{"compound": "Ba3Sn2O7", "space_group": "I4/mmm", "method": "ML-r2SCAN", "vibrational Helmholtz energy A_vib at 100 K [meV/atom]": 48.6}
{"compound": "ZnTeO3", "space_group": "Pbca, no. 61", "method": "ML-r2SCAN", "vibrational Helmholtz energy A_vib at 100 K [meV/atom]": 57.5}
{"compound": "Am3NbO6", "space_group": "P2_1/c, no. 14", "method": "ML-r2SCAN", "vibrational Helmholtz energy A_vib at 100 K [meV/atom]": 44.9}
{"compound": "CaCN2", "space_group": "R-3m, no. 166", "method": "ML-r2SCAN", "vibrational Helmholtz energy A_vib at 100 K [meV/atom]": 101.2}
{"compound": "La2Pd2Zn", "space_group": "Immm, no. 71", "method": "ML-r2SCAN", "vibrational Helmholtz energy A_vib at 100 K [meV/atom]": 7.9}
{"compound": "Gd2Hf2O5S2", "space_group": "I4/mmm", "method": "ML-r2SCAN", "vibrational Helmholtz energy A_vib at 100 K [meV/atom]": 51.4}
{"compound": "Y5W2O12", "space_group": "Pmn21", "method": "ML-r2SCAN+U", "vibrational Helmholtz energy A_vib at 100 K [meV/atom]": 61.7}
{"compound": "TaMo", "space_group": "P4/nmm, no. 129", "method": "ML-r2SCAN", "vibrational Helmholtz energy A_vib at 100 K [meV/atom]": 28.0}